Output of a DFT surrogate for real and hypothetical materials (not calculations)

At the ML-hybrid DFT (HSE06) level, cubic silver hexafluorophosphate (AgPF6) (Fm-3m, cubic) shows an estimated VBM–CBM gap of 5.45 eV.
At the ML-hybrid DFT (HSE06) level, rhombohedral Ca3Au8Ga (R3m, rhombohedral) shows an estimated VBM–CBM gap of 0.00 eV.
At the ML-hybrid DFT (HSE06) level, cubic Cs3VTe4 (I-43m, cubic) shows an estimated VBM–CBM gap of 1.53 eV.
At the ML-hybrid DFT (HSE06) level, Gd2Tm2Si2Ge2S7O7 (P21/c) (remark: 4f levels left out) shows an estimated VBM–CBM gap of 3.82 eV.
At the ML-DD-RSH-CAM with spin-orbit coupling level, tetragonal CdBeS2 (I-42d, tetragonal) shows an estimated VBM–CBM gap of 4.13 eV.
According to ML-DD-RSH-CAM with spin-orbit coupling, monoclinic Ca5Nb6Ir4O20 (P21/c, monoclinic) has an estimated VBM–CBM gap of 1.45 eV.
At the ML-HSEsol level, Na16InGa8Ho7Se32 (I-4) (remark: 4f levels left out) shows an estimated VBM–CBM gap of 2.80 eV.
At the ML-hybrid DFT (HSE06) level, tetragonal Zr3Mo2N6 (I4/mcm, tetragonal) shows an estimated VBM–CBM gap of 0.00 eV.